A fitted model's guesses for materials that may not exist (not calculations):

Q: What does ML-r2SCAN, quasi-harmonic to first order give for V2Co3Ni in Cmmm?
A: The mean linear thermal expansion coefficient at room temperature from r2SCAN is 9.6 ppm/K.

Q: What does ML-r2SCAN, quasi-harmonic to first order give for Al2B5 in P-3m1?
A: The mean linear thermal expansion coefficient at room temperature from r2SCAN is 7.8 ppm/K.